Provenance: each value below was estimated by a machine-learned model emulating the named method, and none was calculated or measured. Some random noise has been added.

If ML-estimated HSE06 is used for the defect in Ge made by adding a single Ni interstitial to a vacant site bordered by four Sn in substitutional positions, the resulting sequential binding energy (energy with which the preformed neutral cluster holds one further neutral interstitial) is about 1.5 eV.
Entry for the Cu_i defect as a nearest neighbour of Ag substituting for Si in SiGe: ML-estimated HSE06 neutral-state binding energy = 1.3 eV.
System: Li at an interstitial site attached to a complex of one vacancy and four S on adjoining lattice sites in Ge (Fd-3m) (remark: all defects neutral); functional: ML-estimated HSE06; interstitial-to-cluster binding energy: about 1.48 eV.
In this work, the interstitial trapping energy for an interstitial Cl atom attached to a vacant site bordered by two As in substitutional positions in silicon (remark: all defects neutral) at the ML-estimated HSE06 level is about 3.78 eV.
For the vacancy-dopant cluster Ga2V in Ge (Fd-3m), ML-estimated HSE06 gives the cluster binding energy (isolated neutral vacancy and dopants minus the neutral cluster) as about 1.17 eV.
